Approximate values from a learned model for materials that may not exist (not simulated directly):

* Ca3SiO6 [R-3]: ML-r2SCAN shifted to the HSE06 gap Abbe number 46.6
* tetragonal K₂BiBr₄ [P4/mmm, no. 123]: ML-r2SCAN+U+rVV10 shifted to the HSE06 gap Abbe number 9.7
* monoclinic C₉H₇NS₂ [P2₁/c, no. 14]: ML-r2SCAN+rVV10 shifted to the HSE06 gap Abbe number 13.1
* NiWO4 [P2/c]: ML-r2SCAN+U shifted to the HSE06 gap Abbe number 21.7
* trigonal GeSn₂F₆ [P-3m1, no. 164]: ML-r2SCAN+U+rVV10 shifted to the HSE06 gap Abbe number 19.1
* monoclinic Ni₂Mo₃O₁₂ [C2/c, no. 15]: ML-r2SCAN shifted to the HSE06 gap Abbe number 11.9
* orthorhombic TeCl₄ [Pca2₁, no. 29]: ML-r2SCAN+rVV10 shifted to the HSE06 gap Abbe number 13.0
* BaCuInF7 [C2/c]: ML-r2SCAN shifted to the HSE06 gap Abbe number 92
* monoclinic C₁₀H₁₄MgN₆O₄ [C2/c, no. 15]: ML-r2SCAN+rVV10 shifted to the HSE06 gap Abbe number 28.8
* orthorhombic BaAg₂ZrBr₈ [Pmmm, no. 47]: ML-r2SCAN shifted to the HSE06 gap Abbe number 11.5
* triclinic Ag₂Np₃HfO₁₂ [P1, no. 1]: ML-r2SCAN shifted to the HSE06 gap Abbe number 12.3
* Y3WO6(GdO3) [P63]: ML-r2SCAN shifted to the HSE06 gap Abbe number 33.4